Rough figures, taken from calculations and perturbed at random

{"compound": "corundum (Al2O3)", "system": "nitrogen–yttrium defect pair (N_O–Y_Al)", "method": "approximate HSE06", "remark": "N_O–Y_Al(+4) may not be converged; the host may rearrange around N_O–Y_Al(+3); the host may rearrange around N_O–Y_Al(+4)", "(+4/+3) transition level above the valence band [eV]": 0.85}
{"compound": "A-La2O3", "system": "germanium–zirconium defect pair (Ge_La–Zr_La)", "method": "approximate HSE06", "remark": "the host may rearrange around Ge_La–Zr_La(+3)", "(+3/+2) triple donor level above the valence band [eV]": 0.3}
{"compound": "wurtzite AlN", "space_group": "P63mc", "system": "Zr on Al's site next to Zr on Al's site", "method": "approximate HSE06", "(+2/+1) double donor level above the valence band [eV]": 3.84}
{"compound": "bixbyite O3Y2", "system": "germanium–germanium defect pair (Ge_Y–Ge_Y)", "method": "approximate HSE06", "(+2/0) transition level above the valence band [eV]": 3.09}
{"compound": "beta-N4Si3", "space_group": "P63/m", "system": "titanium–vacancy defect pair (Ti_Si–V_N)", "method": "approximate HSE06", "(-2/-3) triple acceptor level above the valence band [eV]": 5.18}
{"compound": "rutile O2Sn", "system": "aluminum–aluminum defect pair (Al_Sn–Al_Sn)", "method": "approximate HSE06", "(+1/0) donor level above the valence band [eV]": 0.7}
{"compound": "m-HfO2", "system": "silicon–tungsten defect pair (Si_Hf–W_Hf)", "method": "approximate HSE06", "(+3/+2) triple donor level above the valence band [eV]": 0.51}
{"compound": "ordered Hf0.5Zr0.5O2", "space_group": "Pc", "system": "tantalum–vacancy defect pair (Ta_Hf–V_Zr), an ordered alloy", "method": "approximate HSE06", "remark": "the host may rearrange around Ta_Hf–v_Zr(0); Ta_Hf–v_Zr can rearrange into a lower defect", "acceptor ionization energy (0/-1) [eV]": 1.79}
{"compound": "B1 MgO", "system": "lithium–lithium defect pair (Li_Mg–Li_Mg)", "method": "approximate HSE06", "(-1/-2) double acceptor level above the valence band [eV]": 1.1}
{"compound": "α-quartz O2Si", "system": "nitrogen–vacancy defect pair (N_O–V_O)", "method": "approximate HSE06", "remark": "N_O–v_O(+2) has rearranged away from the named sites; N_O–v_O(+1) has rearranged away from the named sites", "(+2/+1) double donor level above the valence band [eV]": 0.6}
{"compound": "wurtzite OZn", "system": "silver–sodium defect pair (Ag_Zn–Na_Zn)", "method": "approximate HSE06", "(-1/-2) double acceptor level above the valence band [eV]": 2.05}
{"compound": "baddeleyite (O2Zr)", "system": "aluminum–fluorine defect pair (Al_Zr–F_i)", "method": "approximate HSE06", "remark": "Al_Zr–F_i(0) can rearrange into a lower defect; Al_Zr–F_i can rearrange into a lower defect", "(0/-2) transition level above the valence band [eV]": 2.07}